Surrogate-model predictions

estimated r²SCAN+rVV10 predicts that Ag3Sn(001) deposited on scandium monoselenide (100) has a work of interfacial separation of 1.03 J m-2.
estimated r²SCAN+rVV10 predicts that Pa-3 PtAs2(110) on F-43m AlSb(110) has a work of interfacial separation of 1.44 J m-2.